Estimates from a network trained on simulations for real and hypothetical materials (not simulated directly).

With ML-r2SCAN+rVV10, we obtain for NH4Fe(NH3)F4 (C2/m) an E(VB) − E(VB−1) of 0.120 eV.
Calculations on rhombohedral Rb2LiCo3F12 (R-3m) with ML-r2SCAN meta-GGA yield an E(VB) − E(VB−1) of 0.008 eV.